Estimates, from a fitted model

Columns: ML-estimated volume per atom [Å³/atom]; ML-estimated melting temperature [K]; ML-estimated highest Γ-point phonon frequency [cm⁻¹]
CuSi5O6F3H5 | 13.2 580 2475
NaAsH₃C₂N₃O₄ | 11.0 540 3000
TmRu2 | 17.2 2100 280
Cs6AlP3 | 38 880 392
AgCaPO₄ | 12.9 1400 1059
K₈S₁₃Cl₂O | 28 620 713
Dy₂S₄O₁₁ | 15.0 800 1151
YbCsO₂ | 18.1 2000 508
GdKO₂ | 16.7 2100 449
AgFeO₃SeSr₂ | 16.3 1600 543
Pd₉Mg₂Tb | 15.9 1700 249
H₈I₄N₄W (P4̄2₁c) | 17.6 510 2662
AlKSe₂ | 28 1100 406
BeK₃H₅ | 17.0 830 1575
PrGe₂Ni₀.₀₁C₁.₉₉ | 16.1 1700 962
RuSnEu | 23 1500 213
Tl₃Er₅ | 27 1600 145
C₅H₁₀Br₄O₂ | 13.2 290 3159
NaKSe₅ (Ibam) | 29 600 266
MnRu₀.₉W₀.₁Na₂BrO₁₃ (C2/m) | 16.1 540 1058
Tb₁.₉₈Sm₀.₀₂O₃ | 15.4 2600 591
HoSiNi | 16.7 1800 333
Pr3Ga | 29 1200 138
As₂BrF₁₅ | 14.7 260 819
Cr0.9Pt0.1Te2 | 25 1200 226
CuCaSeF | 16.8 1500 332
KNa3HfO4 | 15.6 1300 690
Zn₂As₀.₄P₀.₆O₆ | 13.3 1100 1222
C₃EuLi₃O₉ | 10.5 1000 1503
ZrAgInS₄ | 22 1400 361
K2CoGe3Se8 | 28 890 319